Estimates for ideal, clean interfaces

hexagonal CaP(10-10) grown on monoclinic HfSe3(101) was studied in surrogate r2SCAN+rVV10, where its ideal work of separation (W_sep) equals 1.17 J/m^2.

Within surrogate r2SCAN+rVV10, Pm-3m TmMg(100) on Pnma NiGe(101) is found to have an ideal work of separation (W_sep) of 3.35 J/m^2.

Within surrogate r2SCAN+rVV10, face-centered cubic Pd(100) grown on cubic SrO(100) (remark: this method failed a lab check: work of separation) is found to have an ideal work of separation (W_sep) of 1.13 J/m^2.

Within surrogate r2SCAN+rVV10, hexagonal WN(0001) grown on monoclinic HfZrO4(10-2) [ferroelectric hafnia (210)] (remark: this method failed a lab check: work of separation) is found to have an ideal work of separation (W_sep) of 2.02 J/m^2.

rhombohedral Bi(0001) grown on monoclinic Ga4GeO8(20-1) was studied in surrogate r2SCAN+rVV10 (remark: this method failed a lab check: work of separation), where its ideal work of separation (W_sep) equals 0.43 J/m^2.

cubic LaPb3(110) grown on bct In(001) was studied in surrogate r2SCAN+rVV10, where its ideal work of separation (W_sep) equals 1.29 J/m^2.

Ca(111) on PbWO4(001) was studied in surrogate r2SCAN+rVV10 (remark: this method failed a lab check: a work of adhesion's change between two substrates), where its separation work equals 1.48 J/m^2.

Within surrogate r2SCAN+rVV10, cubic LaRu2(100) grown on pyrochlore Bi2Ir2O7(100) is found to have an ideal work of separation (W_sep) of 4.38 J/m^2.

monoclinic Pd5B2(100) grown on tetragonal Ba2PbO4(110) was studied in surrogate r2SCAN+rVV10 (remark: this method failed a lab check: work of separation), where its ideal work of separation (W_sep) equals 1.69 J/m^2.

hexagonal Hf(10-10) grown on cubic CaS(100) was studied in surrogate r2SCAN+rVV10 (remark: this method failed a lab check: work of separation), where its ideal work of separation (W_sep) equals 1.2 J/m^2.

Within surrogate r2SCAN+rVV10, Fm-3m NiSi2(111) on P-3m1 La2O3(0001) (remark: this method failed a lab check: work of separation) is found to have an ideal work of separation (W_sep) of 1.74 J/m^2.

Within surrogate r2SCAN+rVV10, La(111) on IrSi(011) (remark: this method has passed no lab check, and failed one on pairs that react) is found to have a separation work of 3.44 J/m^2.